Machine-learning estimates, not calculations

When an interstitial Cr atom next to Hf occupying one Si site in 3C-SiC is calculated with ML-estimated HSE06, the binding energy of the pair in charge state +2 is 0.51 eV.